Machine-learning estimates, not calculations

Compound	Functional	Remark	Work of separation W_sep [J/m^2]
Li3Sb (100) on top of NiSi3P4 (100)	estimated r2SCAN+rVV10	-	1.1
Ba3Nb2O8 (01-12) on top of CuAlS2 (101)	estimated r2SCAN+rVV10	-	1.2
P-6m2 MoC(11-20) on Fd-3m ScNi2(110)	estimated r2SCAN+rVV10	-	4.5
TaON (100) on top of BeS (110)	estimated r2SCAN+rVV10	-	1.6
Ru5Si3 (110) on top of Nb (110)	estimated r2SCAN+rVV10	-	4.9
Rh (111) on top of ZnV2O6 (001)	estimated r2SCAN+rVV10	this method failed a lab check: work of separation	1.3
I41md TaAs(001) on Fd-3m LaRh2(100)	estimated r2SCAN+rVV10	-	4
HoRh (110) on top of ScRh3 (111)	estimated r2SCAN+rVV10	-	3.5
Pbam Y4C5(010) on P-3m1 Ni2In3(10-10)	estimated r2SCAN+rVV10	-	2.1
Pm (0001) on top of Ni2Si (001)	estimated r2SCAN+rVV10	-	3.6
K2PtS2 (001) on top of CdP2 (010)	estimated r2SCAN+rVV10	-	0.8
P4/mbm Mo3B2(110) on R-3m KErTe2(10-14)	estimated r2SCAN+rVV10	this method failed a lab check: work of separation	1.8